Estimated by a model fitted to DFT

crystal, space group, case, method, result
bixbyite In2O3, -, (Ta_In–B_In) defect complex, ML-HSE06, complex binding energy (energy cost of separating the pair) for B_In^+1 + Ta_In^+2 → (B_In-Ta_In)^+3 -0.11 eV
c-Si, -, (Fe_i–Pd_Si) defect complex, estimated HSE06, "complex binding energy (energy cost of separating the pair) for n-type limit, EF = Ec 0.88 eV"
polar orthorhombic HfO2, Pca2_1, (Ti_Hf–Ca_Hf) defect complex, ML-estimated HSE06, complex binding energy (energy cost of separating the pair) for Ca_Hf^-2 + Ti_Hf^0 → (Ca_Hf-Ti_Hf)^-2 0.28 eV
beta-Ga2O3, C2/m, Hf on Ga's site next to Sb on Ga's site, ML-HSE06, complex binding energy (energy cost of separating the pair) for neutral pair from neutral constituents 0.16 eV
4H-SiC, -, (Si_C–Pt_Si) defect complex, surrogate HSE06, complex binding energy (energy cost of separating the pair) for EF = Ev + Eg/2 1.18 eV
wurtzite GaN, P63mc, La on Ga's site next to Ni on Ga's site, ML-estimated HSE06, complex binding energy (energy cost of separating the pair) for neutral pair from neutral constituents 0.3 eV
monoclinic ZrO2, -, (Na_i–Li_Zr) defect complex, estimated HSE06, "complex binding energy (energy cost of separating the pair) for n-type limit, EF = Ec 1.56 eV"
theta-Al2O3, C2/m, (Ni_i–Sc_Al) defect complex, ML-HSE06, complex binding energy (energy cost of separating the pair) for Sc_Al^0 + Ni_i^+1 → (Sc_Al-Ni_i)^+1 0.19 eV